# Properties predicted by machine learning for possibly hypothetical materials (not calculations)

(01-12) Zr3C2Bi2 surface (R-3m, rhombohedral) by ML-RPBE => RPBE-calculated carbon adsorption energy ΔE_C* 2.74 eV
AlxGa1−xSb (x = 0.0625)/InAs heterojunction, strained to InAs (001) by ML-HSE06 + SOC (remark: this method failed a lab check) => CBO (InAs relative to Al0.0625Ga0.9375Sb) -0.94 eV
(0001) calcite-type CrBO3 surface by ML-r2SCAN+U+rVV10 => ionization potential (IP) 6.09 eV
AgCuIn2As4 (P-6m2, hexagonal), Ag_Cu–Cu_Ag double antisite, charge: 0 by ML-r2SCAN meta-GGA => site-exchange energy for two neighboring atoms 0.01 eV
Sc2V4BIr3 (P1, triclinic) by ML-r2SCAN meta-GGA => plasma frequency ωp 2.05 eV
(-111) Sr3RuO6 surface (P1, triclinic) by ML-r2SCAN+rVV10 => E_vac − EF 4.43 eV
Pu2ZrO3 (P4/mmm, tetragonal) by ML-r2SCAN meta-GGA => formation enthalpy -2.89 eV per atom
Nb(110)/c-BN(110) contact by ML-r2SCAN+rVV10 with HSE06 band edges (remark: this method failed a lab check) => Schottky barrier Φn 3.05 eV